Output of a DFT surrogate for real and hypothetical materials

ML-DFT-r2SCAN gives Mo5Ge (Cmc21) a bulk elastic modulus of 250 GPa.
ML-DFT-r2SCAN gives the (001) surface of Zn7RuHf16O56 (P1) an E_surf of 0.74 J/m2.
ML-r2SCAN with HSE06 band edges gives K on Ba's site in BaAs2O6 (C2/c) (in the growth that favours it most) (remark: further charges may be stable) a defect formation energy at mid-gap of 0.38 eV.
ML-DFT-r2SCAN predicts that the (10-11) surface of Ta7Fe7Se8S8 (P3121) has a VBM depth below vacuum of 4.78 eV.